Neural-network predictions for real and hypothetical materials.

We ran ML-r²SCAN with hybrid band edges on the a-Ta0.9Mg0.1O2.35–ML MoS2 interface (remark: a learned potential made the glass; this method failed a lab check) and found that its electron barrier is 1.25 eV.